compound  symmetry  method  largest atomic moment [μB]
SrCo(CO3)2  P-1  ML-r2SCANh  2.7